Estimated by a model fitted to DFT

| Compound | Functional | Remark | Interfacial work of separation [J m-2] |
|---|---|---|---|
| Fm-3m LaSe(100) on P-6m2 TaN(10-10) | surrogate r2SCAN+rVV10 | - | 2 |
| cubic SrHg(110)/cubic LaSn$_{3}$(110) interface | surrogate r2SCAN+rVV10 | - | 1.39 |
| SnO$_{2}$(101) (rutile structure) covered by Rh(111) | surrogate r2SCAN+rVV10 | this method failed a lab check: a work of adhesion's change between two substrates | 2.02 |
| Ti-ended Ti$_{2}$AlC(0001) (211 MAX structure) covered by Ag(001) | surrogate r2SCAN+rVV10 | this method has passed no lab check, and failed one on pairs that react | 3.36 |